# Output of a DFT surrogate for materials that may not exist (not first-principles results)

We ran ML-DFT (r2SCAN) on CeZr7O16 [P1] (temperature: 300 K) and found that its phonon thermal diffusivity is 1.84 mm²/s. When SrY2F8 [C2/m] is calculated with ML-DFT (r2SCAN), the valence-band separation Ev1 − Ev2 is 0.093 eV. We ran ML-r2SCAN with HSE06 band edges on the oxygen self-interstitial (O_{i}) in Ba3As2H28C20O14 [Cmce] (remark: further charges may be stable) and found that its trap depth Ec − Et (0/−1) is 2.04 eV. We ran ML-r2SCAN+U on LiMnRuO4 [P3121] and found that its interband imaginary permittivity ε″ at 2 eV is 3.92.